Estimates, from a fitted model

# ML-estimated conduction-band effective mass [m₀]; ML-estimated thermal conductivity λ [W/m·K]; ML-estimated band gap E_g [eV]
Dy6Br7: 1.09 1.3 0.64
Ba3Si0.99Sn0.01Se5: 0.82 0.77 2.7
Sn4SeS6: 0.479 2.0 1.6
HoSeSi: 0.51 10 0.9
Pb0.98Eu0.02Te: 0.057 1.9 0.35
Al5CuS8: 0.62 2.8 2.9
Tb6Cd2PbO12: 0.83 1.4 3.6
Cd1.45InSc0.1Sn0.45O4 (Fd-3m, no. 227): 0.218 4.0 2.9
Rb3BaLiCd3Sb4: 0.120 0.9 0.54
BeIn2S4: 0.265 3.1 2.8
K3SbS3: 1.60 1.1 2.8